This document contains no calculations or measurements, only machine-learned estimates of what each named method would give. Some random noise has been added.

ML-predicted HSE06 binding energy (neutral pair relative to its separate neutral parts, positive if bound) for an adsorbed zirconium atom taken up by a vacancy on the Se sublattice in monolayer WSe2: 2.9 eV.
The ML-predicted HSE06 functional places the pairing energy for neutral defects (> 0 is attractive) for a carbon–manganese defect pair (C(O)–Mn(i)) in θ-aluminium oxide (#12) at 5.00 eV.
The predicted binding energy (positive if they attract) (between neutral defects) for Ni on Si's site next to interstitial Al in 3C-SiC (F-43m), using ML-predicted HSE06, is 5.72 eV.
Based on ML-predicted HSE06, the binding energy Eb for neutral pair from neutral constituents (positive = bound) for a chlorine–niobium defect pair (Cl(As)–Nb(i)) in aluminium arsenide (AlAs) is estimated at about 0.7 eV.
System: a Re-for-Zn substitution next to a vanadium-for-Zn substitution in InGaZnO4 (P2/m, ordered alloy); functional: ML-predicted HSE06; complex binding energy (neutral defects, positive means attraction): 0.7 eV.
For a vacancy of La next to C on O's site in rhombohedral LaAlO3 (R-3c), the ML-predicted HSE06 Eb (isolated defects minus complex) for neutral defects is about 1.95 eV.
